Estimates for ideal, clean interfaces

We ran estimated r2SCAN+rVV10 on the BaBr<sub>2</sub>(100)/AlF<sub>3</sub>(01-12) interface and found that its work of separation per unit area is 0.9 J m⁻².